PbAlIO6 (P-31c) / ML-r2SCAN meta-GGA / electron effective mass me* along the c direction 0.67 m_0
Cu5Sc2GeB2 (Fmmm, orthorhombic) / ML-r2SCAN meta-GGA / optical reflectivity R at 550 nm 50.4 %